Neural-network predictions:

As3Gd10Ge3 (P-62m, hexagonal) / ML-DFT (r2SCAN) / lowest plasmon 14.7 eV
AuGdIrZr (F-43m, cubic) / ML-DFT (r2SCAN) / net magnetic moment 0.002 μB per atom
MnPb3S5 (I4/mcm, tetragonal) / ML-r2SCAN+rVV10 / Poisson ratio 0.270
Au5P6 (P6_3/mcm, hexagonal) / ML-DFT (r2SCAN) (remark: probably metallic, and in good metals electrons carry most of the heat) / minimum lattice thermal conductivity 0.548 W/(m K)